Pb3Zn3WO6(SbO4)2 (P321, No. 150) was studied in ML-r²SCAN, where its predicted least direct gap equals 3.06 eV.
Within ML-HSE, MgCdAuSiSe4 (I-4, No. 82) is found to have a predicted least direct gap of 1.08 eV.
Within ML-r2SCAN+rVV10, GeSiSe (P21/c, No. 14) is found to have a predicted least direct gap of 0.85 eV.
Ir2SnP2S (Pc) was studied in ML-HSE, where its predicted least direct gap equals 1.22 eV.
Li4WTaO6 (lithium tungsten tantalum oxide) (C2, No. 5) was studied in ML-r2SCAN+U, where its predicted least direct gap equals 2.44 eV.
Cs2InTe3 (cesium indium telluride) (Cmcm, No. 63) was studied in ML-r2SCAN+rVV10, where its predicted least direct gap equals 1.02 eV.
Within ML-HSE, Ba2Ca4OF10 (R-3m, No. 166) is found to have a predicted least direct gap of 5.93 eV.
K2Hf(BO3)2 (R-3m, No. 166) was studied in ML-GW (G₀W₀@r2SCAN), where its predicted least direct gap equals 7.00 eV.
LiMgGaP2 (lithium magnesium gallium phosphide) (I-4, No. 82) was studied in ML-r²SCAN, where its predicted least direct gap equals 1.97 eV.
Li5NbO5 (lithium niobium oxide) (C2/c, No. 15) was studied in ML-r²SCAN, where its predicted least direct gap equals 4.12 eV.
Within ML-r²SCAN, BaSrMgWO6 (P1, No. 1) is found to have a predicted least direct gap of 3.57 eV.
AgMn(TaO4)2 (P-1, No. 2) was studied in ML-HSE, where its predicted least direct gap equals 1.64 eV.
CsPaSe2Te (P4/mmm, No. 123) was studied in ML-r2SCAN+rVV10, where its predicted least direct gap equals 0.76 eV.
Rb2BaI4 (rubidium barium iodide) (R-3, No. 148) was studied in ML-HSE, where its predicted least direct gap equals 4.89 eV.
Within ML-r²SCAN, CaLaCsS3 (Cmcm) is found to have a predicted least direct gap of 3.00 eV.
CoSiSe3 (R-3, No. 148) was studied in ML-r2SCAN+U, where its predicted least direct gap equals 1.26 eV.